Values estimated by a neural network for materials that may not exist.

formula  symmetry  system  theory  remark  result
Mg5SeS4  C2/m  S vacancy  ML-HSE06  further charges may be stable  transition level ε(0/+1) measured from the VBM 2.49 eV
tetragonal SrClAl  P4/mmm  -  ML-r2SCAN  -  plasma frequency ωp 3.13 eV
cubic ordered Ba0.75Sr0.25Re4O12  Im-3m  (211) facet  ML-r2SCAN  -  surface energy 1.20 J m-2
non-crystalline SiYTiON (27.5 at.% Si, 8.8 at.% Y, 1.9 at.% Ti, 41.4 at.% O and 20.4 at.% N)  -  -  ML-r2SCAN  a learned potential made the glass  energy of formation -2.45 eV per atom
a-Fe-Co-B-Si (18 at.% Co, 13 at.% B and 6 at.% Si, balance Fe)  -  -  ML-r2SCAN  a learned potential made the glass; the modulus is about 15% above a fully relaxed glass's  modulus of elasticity 165 GPa
monoclinic YIn3S6  P21/m  (001) facet  ML-r2SCAN+rVV10  -  surface energy 0.59 J m-2
monoclinic RbPb2I4Br  C2/m  -  ML-r2SCAN+rVV10  -  hole effective mass mh* 1.28 m0
LaSn3 on AlGaN2(000-1)  -  -  ML-r2SCAN  -  interfacial energy γ 1.11 J m-2
Sr2RhAg3Sn4  P-4m2  -  ML-r2SCAN  -  ΔEf -0.39 eV per atom
non-crystalline Se-S-Sb-Te-Si (24 at.% S, 14 at.% Sb, 14 at.% Te and 11 at.% Si, balance Se)  -  -  ML-r2SCAN+D3  a learned potential made the glass  energy of formation -0.23 eV per atom
trigonal Sr3FeVReO9  P3m1  -  ML-r2SCAN  -  predicted bandgap energy 0.00 eV
tetragonal MnCo2  I4/mmm  -  ML-r2SCAN  -  plasma frequency ωp 5.57 eV
TiAl3 deposited on AlGaN2 (10-10)  -  -  ML-r2SCAN with HSE06 band edges  this method failed a lab check  n-type Schottky barrier 1.39 eV
rhombohedral MgZrO3  R3c  (11-20) facet  ML-r2SCAN  -  ionization potential 6.76 eV
orthorhombic BaTa3O6  Immm  -  ML-r2SCANh  -  predicted bandgap energy 0.00 eV
hexagonal Sc4SnN3  P63/mmc  -  ML-PBEsol  -  predicted bandgap energy 0.00 eV
Be-doped Mo at 750 K  -  -  ML-r2SCAN  -  intergranular segregation free energy -1.33 eV
junction between AgSbO3 and LaAl0.5Sc0.5O3 (substrate: Ca0.5Pb0.5Sn0.5Ti0.5O3(001))  -  -  an ML model of a dielectric-dependent hybrid with spin–orbit coupling  this method failed a lab check  valence band step from LaAl0.5Sc0.5O3 to AgSbO3 0.62 eV
triclinic Na2Ca5Ta2SO14  P-1  -  ML-r2SCAN  without LO-TO splitting  maximum zone-center phonon frequency (no LO-TO splitting) 943 cm^-1
rhombohedral AgAuScInO4  R3m  -  ML-r2SCAN+rVV10  -  electron effective mass 0.48 m0
ScGe  C2/m  neutral Ge vacancy, Ge-rich  ML-r2SCAN  -  ΔEf 1.80 eV
tetragonal Rb3TlBr4  I4/mmm  (103) facet  ML-r2SCAN+rVV10  -  surface energy 0.24 J m-2
orthorhombic RbGe2Se3  Cmcm  -  ML-r2SCAN+rVV10  -  predicted bandgap energy 0.04 eV
GaF3  Pm-3m  (110) surface  ML-r2SCAN+U  -  surface energy 0.84 J m-2
orthorhombic MnPSe3  Pmn21  absolute temperature 300 K  ML-r2SCAN+rVV10  -  isotope-pure lattice thermal conductivity (LTC) 2.61 W/m-K
orthorhombic Sr2CuZrS5  Cmc21  -  ML-r2SCAN+rVV10  -  ΔEf -1.76 eV per atom
rhombohedral RbInI4  R3c  -  ML-r2SCAN+rVV10  -  hole effective mass mh* 2.45 m0
tetragonal Rb2CuV2O7  P-421m  -  ML-HSE06  -  predicted bandgap energy 3.57 eV
junction between In0.375Al0.625As0.75Sb0.25 and In0.25Al0.75As0.5Sb0.5 (substrate: InAs0.25P0.75(001))  -  -  ML-HSE06 with spin–orbit coupling  this method failed a lab check  conduction band step from In0.375Al0.625As0.75Sb0.25 to In0.25Al0.75As0.5Sb0.5 0.33 eV
orthorhombic RbB(OH)4  P212121  -  ML-r2SCAN  -  electron effective mass 0.51 m0
monoclinic K2SbH  Cc  (20-1) facet  ML-r2SCAN  -  ionization potential 2.83 eV
non-crystalline silicon lanthanum boron oxide (La/(Si+La+B) = 0.26, B/(Si+La+B) = 0.09)  -  -  ML-r2SCAN+rVV10  a learned potential made the glass  mass density (ρ) 3.51 g cm⁻³